These calculated values have been blurred a little, so none is exact

1. InP, Ta interstitial migration, charge state +4, unpaired electrons: 1: approximate DFT-r2SCAN migration barrier (in all three dimensions) 1.78 eV
2. wurtzite BeO, vacancy-assisted diffusion of substitutional Zn on Be sites, charge state -2: approximate DFT-r2SCAN migration barrier (within the (0 0 1) plane) 1.71 eV
3. ZrSiO4 (I41/amd), Co migration by the interstitial mechanism, zircon-type, charge +1, unpaired electrons: 2: approximate DFT-HSE06 (remark: By the program's test, r2SCAN's top is a crossing of two electronic states, and not a smooth saddle) migration barrier (along [0 0 1]) 0.56 eV
4. GaP, Ti interstitial migration, charge state +1, unpaired electrons: 3: approximate DFT-r2SCAN migration barrier (in all three dimensions) 1.55 eV
5. W, vacancy-assisted diffusion of substitutional Co on W sites: approximate DFT-r2SCAN migration barrier (in all three dimensions) 1.89 eV
6. orthorhombic NiSi, vacancy-assisted diffusion of substitutional vanadium on Ni sites: approximate DFT-r2SCAN (remark: The search reached its limit of time before it had tried every likely hop, so a lower path is likelier than usual) migration barrier (along [0 1 0]) 2.05 eV
7. TiO2 (I41/amd), Cl migration by the vacancy mechanism, anatase, on O's site, paired with a vacancy of O, charge +3: approximate DFT-HSE06 (remark: The r2SCAN search in 96 sites also met a path whose top is at only about 1.5 eV) migration barrier (in all three dimensions) 1.74 eV
8. zinc blende ZnS, vacancy-assisted diffusion of substitutional Ni on Zn sites, charge state -2, unpaired electrons: 2: approximate DFT-r2SCAN migration barrier (in all three dimensions) 1.27 eV
9. GaN, K interstitial migration, charge state +1: approximate DFT-r2SCAN migration barrier (within the (0 0 1) plane) 0.66 eV
10. hexagonal La<sub>2</sub>O<sub>3</sub>, vacancy-assisted diffusion of substitutional F on O sites, charge state +3: approximate DFT-r2SCAN (remark: The guest and the vacancy have formal charges of one sign, so they may repel, and be kept together only by the definition) migration barrier (within the (0 0 1) plane) 0.45 eV
11. monoclinic HfO<sub>2</sub>, F interstitial migration, charge state -1: approximate DFT-HSE06 migration barrier (within the (1 0 0) plane) 1.51 eV
12. Al, H interstitial migration: approximate DFT-r2SCAN migration barrier (in all three dimensions) 0.26 eV
13. AlN (P63mc), B migration by the interstitial mechanism, wurtzite, charge +3: approximate DFT-r2SCAN migration barrier (within the (0 0 1) plane) 0.91 eV
14. bulk 2H-MoS<sub>2</sub>, Mg interstitial migration, charge state +2: approximate DFT-HSE06 migration barrier (within the (0 0 1) plane) 1.01 eV
15. rhombohedral LiTaO<sub>3</sub>, Br interstitial migration, charge state -1: approximate DFT-r2SCAN (remark: In r2SCAN another form that isn't compact lies up to 0.5 eV below the one that the barrier counts from; The lowest form's or the saddle's largest moves, in the smaller cell and then in HSE06, add up to over 0.8 Å, so HSE06's value is less sure) migration barrier (in all three dimensions) 1.44 eV
16. 4H-SiC, vacancy-assisted diffusion of substitutional O on C sites, charge state +2: approximate DFT-r2SCAN migration barrier (within the (0 0 1) plane) 4.33 eV
17. monoclinic ZrO<sub>2</sub>, vacancy-assisted diffusion of substitutional Cl on O sites, charge state +3: approximate DFT-HSE06 migration barrier (within the (1 0 0) plane) 1.93 eV
18. ZnTe, As interstitial migration, charge state +1: approximate DFT-r2SCAN migration barrier (in all three dimensions) 0.64 eV
19. orthorhombic YF<sub>3</sub>, Mo interstitial migration, charge state +2, unpaired electrons: 2: approximate DFT-r2SCAN migration barrier (along [0 1 0]) 1.47 eV
20. CdTe, Sb interstitial migration, charge state +1: approximate DFT-HSE06 (remark: The search reached its limit of time before it had tried every likely hop, so a lower path is likelier than usual) migration barrier (in all three dimensions) 0.25 eV
21. GaAs, vacancy-assisted diffusion of substitutional Se on As sites, charge state +2: approximate DFT-HSE06 (remark: The guest and the vacancy have formal charges of one sign, so they may repel, and be kept together only by the definition) migration barrier (in all three dimensions) 2.34 eV
22. C (Fd-3m), Zn migration by the interstitial mechanism, diamond-cubic, charge 0: approximate DFT-HSE06 (remark: At the lowest form the closed shell isn't the lowest electronic state; In r2SCAN, at the lowest form, the triplet lies only -0.04 eV from the closed shell before it relaxes, and no path was calculated in it) migration barrier (along [1 0 -1]) 1.46 eV
23. ordered zinc blende InGaAs<sub>2</sub>, vacancy-assisted diffusion of substitutional Sb on As sites, charge state +1: approximate DFT-r2SCAN migration barrier (in all three dimensions) 2.74 eV
24. zircon-type HfSiO<sub>4</sub>, Ni interstitial migration, charge state 0: approximate DFT-HSE06 migration barrier (along [0 0 1]) 0.2 eV